Surrogate-model predictions

[ML-estimated HSE] monoclinic InGaZnO4 [P2/m, monoclinic], substitutional La on the In site next to antisite Zn on the Ga sublattice, long-range-ordered alloy: binding energy (positive if they attract) (between neutral defects) = 0.11 eV
[estimated HSE] zincblende Si0.5Ge0.5 [F-43m, cubic], substitutional Sn on the Ge site next to a vacancy on the Si sublattice, long-range-ordered alloy: binding energy (positive if they attract) (Sn_Ge(0) + v_Si(-2) → Sn_Ge–v_Si(-2)) = 0.75 eV
[surrogate HSE] wurtzite AlN, substitutional Ca on the Al site next to Fe at an interstitial site: binding energy (positive if they attract) (Ca_Al(-1) + Fe_i(0) → Ca_Al–Fe_i(-1)) = 0.35 eV
[surrogate HSE] diamond-cubic Ge, substitutional Bi next to substitutional Zn: binding energy (positive if they attract) (between neutral defects) = 1.55 eV
[ML-HSE] zincblende GaAs, substitutional F on the As site next to H at an interstitial site: binding energy (positive if they attract) (between neutral defects) = 2.13 eV
[surrogate HSE] α-quartz SiO2, substitutional As on the O site next to F at an interstitial site: binding energy (positive if they attract) (As_O(+3) + F_i(+1) → As_O–F_i(+4)) = 3.44 eV
[ML-estimated HSE] corundum (Al2O3), substitutional Ag on the Al site next to substitutional S on the O site: binding energy (positive if they attract) (Fermi level at mid-gap) = 0.62 eV
[ML-HSE] 4H-SiC [P63mc], Au on Si's site next to F on C's site: binding energy (positive if they attract) (Au_Si(-3) + F_C(+1) → Au_Si–F_C(-2)) = 3.44 eV
[ML-HSE] wurtzite GaN, substitutional C on the N site next to substitutional P on the Ga site: binding energy (positive if they attract) (C_N(-1) + P_Ga(+2) → C_N–P_Ga(+1)) = 1.74 eV
[ML-HSE] monoclinic Ga2O3, substitutional Cu on the Ga site next to substitutional Ti on the Ga site: binding energy (positive if they attract) (Cu_Ga(+1) + Ti_Ga(+1) → Cu_Ga–Ti_Ga(+2)) = -0.13 eV
[estimated HSE] CuAu-I ordered In0.5Ga0.5As, substitutional Ag on the Ga site next to substitutional Ca on the Ga site, long-range-ordered alloy: binding energy (positive if they attract) (Ag_Ga(0) + Ca_Ga(-1) + h⁺ → Ag_Ga–Ca_Ga(0)) = 0.17 eV
[surrogate HSE] bixbyite In2O3 [Ia-3, cubic], substitutional Be on the In site next to substitutional C on the O site: binding energy (positive if they attract) (between neutral defects) = 3.78 eV
[ML-HSE] diamond cubic Si, substitutional N next to substitutional Pd: binding energy (positive if they attract) (N_Si(+1) + Pd_Si(0) → N_Si–Pd_Si(+1)) = 1.5 eV
[estimated HSE] h-BN, substitutional C on the N site next to substitutional Ni on the B site: binding energy (positive if they attract) (C_N(0) + Ni_B(+1) → C_N–Ni_B(+1)) = 1.44 eV
[estimated HSE] zircon-type HfSiO4, substitutional N on the O site next to substitutional Zr on the Hf site: binding energy (positive if they attract) (N_O(+1) + Zr_Hf(0) → N_O–Zr_Hf(+1)) = 0.14 eV
[ML-predicted HSE] monoclinic ordered Hf0.5Zr0.5O2 [Pc, monoclinic], substitutional Sc on the Hf site next to substitutional Y on the Zr site, long-range-ordered alloy: binding energy (positive if they attract) (Sc_Hf(+1) + Y_Zr(+1) → Sc_Hf–Y_Zr(+2)) = 0.9 eV
[surrogate HSE] cassiterite (SnO2), substitutional B on the Sn site next to substitutional Zn on the Sn site: binding energy (positive if they attract) (B_Sn(-1) + Zn_Sn(0) → B_Sn–Zn_Sn(-1)) = 1.11 eV
[estimated HSE] 2H-WS2 [P63/mmc, hexagonal], substitutional Se on the S site next to H at an interstitial site: binding energy (positive if they attract) (Se_S(0) + H_i(+1) → Se_S–H_i(+1)) = 0.12 eV
[ML-HSE] zinc-blende InP [F-43m], Ga on In's site next to a vacancy of In: binding energy (positive if they attract) (Fermi level at the conduction band's bottom) = -0.02 eV
[surrogate HSE] A-type La2O3, substitutional B on the La site next to substitutional B on the La site: binding energy (positive if they attract) (B_La(+1) + B_La(+1) → B_La–B_La(+2)) = 0.86 eV
[estimated HSE] cubic diamond (C), interstitial C next to N at an interstitial site: binding energy (positive if they attract) (C_i(0) + N_i(+1) → C_i–N_i(+1)) = 5.06 eV
[ML-HSE] rhombohedral LaAlO3 [R-3c, rhombohedral], substitutional S on the O site next to substitutional Sr on the La site: binding energy (positive if they attract) (Fermi level at the conduction band's bottom) = 0.07 eV
[estimated HSE] baddeleyite-type HfO2, substitutional Lu on the Hf site next to C at an interstitial site: binding energy (positive if they attract) (Lu_Hf(-1) + C_i(-1) → Lu_Hf–C_i(-2)) = 0.02 eV
[estimated HSE] zincblende GaP, substitutional K on the Ga site next to Be at an interstitial site: binding energy (positive if they attract) (K_Ga(-1) + Be_i(+2) → K_Ga–Be_i(+1)) = 1.66 eV